Surrogate-model predictions

[ML-r²SCAN+rVV10] K(100)/Ir4Si5(001): interfacial work of separation = 1.29 J/m2
[ML-r²SCAN+rVV10] ScAs(100)/CuGaS2(110) (remark: this method failed a lab check: work of separation): interfacial work of separation = 0.95 J/m2
[ML-r²SCAN+rVV10] LaCu2(10-10)/GaF3(01-12) (remark: this method failed a lab check: work of separation): interfacial work of separation = 2.18 J/m2
[ML-r²SCAN+rVV10] P63/mmc Be(0001) on P63/mmc NiSb(10-10): interfacial work of separation = 1.23 J/m2
[ML-r²SCAN+rVV10] monoclinic MoO2(10-1)/SbI3(10-11) (remark: this method failed a lab check: work of separation): interfacial work of separation = 0.29 J/m2
[ML-r²SCAN+rVV10] YAg(100)/LaMg3(100): interfacial work of separation = 2.25 J/m2
[ML-r²SCAN+rVV10] Ir2P(100)/SrHg(110): interfacial work of separation = 2.84 J/m2
[ML-r²SCAN+rVV10] Hf2Si(211)/RbYS2(0001) (remark: this method failed a lab check: work of separation): interfacial work of separation = 0.27 J/m2
[ML-r²SCAN+rVV10] W2C(111)/WSi2(001): interfacial work of separation = 4.36 J/m2
[ML-r²SCAN+rVV10] Al(111)/FeNi3(100): interfacial work of separation = 4.66 J/m2
[ML-r²SCAN+rVV10] ZrW2(100)/CaS(100) (remark: this method failed a lab check: work of separation): interfacial work of separation = 1.37 J/m2
[ML-r²SCAN+rVV10] I4/mmm In(110) on I4/mcm Fe2B(001): interfacial work of separation = 2.55 J/m2
[ML-r²SCAN+rVV10] WC(11-20)/ZrGe2(001): interfacial work of separation = 3.18 J/m2
[ML-r²SCAN+rVV10] La(111) deposited on PtSi(111) (MnP structure) (remark: this method has passed no lab check, and failed one on pairs that react): interfacial work of separation = 3.11 J/m2
[ML-r²SCAN+rVV10] BaNb4O6(001)/InP(100) (remark: this method failed a lab check: work of separation): interfacial work of separation = 1.38 J/m2
[ML-r²SCAN+rVV10] Sc(0001) deposited on Li3PO4(010) (lithiophosphate structure) (remark: this method failed a lab check: a work of adhesion's change between two substrates): interfacial work of separation = 0.9 J/m2
[ML-r²SCAN+rVV10] FeNi3(110)/ferroelectric orthorhombic ZrO2(100) (remark: this method failed a lab check: work of separation): interfacial work of separation = 1.88 J/m2
[ML-r²SCAN+rVV10] FeB(110)/MoP(10-11): interfacial work of separation = 3.55 J/m2
[ML-r²SCAN+rVV10] IrGe(001)/Pd2Si(11-21): interfacial work of separation = 2.77 J/m2
[ML-r²SCAN+rVV10] Pm-3m LaAlO3(110) on P63mc GaN(11-20): interfacial work of separation = 0.94 J/m2
[ML-r²SCAN+rVV10] MoP(0001)/K(111): interfacial work of separation = 1.61 J/m2
[ML-r²SCAN+rVV10] Au(001) deposited on TiSi-ended Ti5Si3(0001) (Mn5Si3 structure) (remark: this method has passed no lab check, and failed one on pairs that react): interfacial work of separation = 2.77 J/m2
[ML-r²SCAN+rVV10] I41/amd YSi2(001) on P4/nmm LaCuOSe(102) (remark: this method failed a lab check: work of separation): interfacial work of separation = 1.33 J/m2
[ML-r²SCAN+rVV10] Pm-3m SrTl(100) on Fd-3m SrPd2(110): interfacial work of separation = 2.24 J/m2
[ML-r²SCAN+rVV10] HfB2(10-11)/Bi(0001): interfacial work of separation = 0.98 J/m2
[ML-r²SCAN+rVV10] V2GaC(10-10)/SrMg(110): interfacial work of separation = 1.45 J/m2
[ML-r²SCAN+rVV10] NdZn(110)/LuIr2(110): interfacial work of separation = 3.74 J/m2
[ML-r²SCAN+rVV10] Hf3Te2(001)/YB4(001): interfacial work of separation = 1.13 J/m2
[ML-r²SCAN+rVV10] Na2S(111)/rhombohedral Al2O3(0001): interfacial work of separation = 2 J/m2
[ML-r²SCAN+rVV10] SrGa2Te4(110)/BAs(111)B: interfacial work of separation = 1.06 J/m2
[ML-r²SCAN+rVV10] TaNi2(110)/La2GeI2(0001) (remark: this method failed a lab check: work of separation): interfacial work of separation = 0.69 J/m2
[ML-r²SCAN+rVV10] AlNbO4(20-1)/monoclinic ZrO2(110): interfacial work of separation = 1.32 J/m2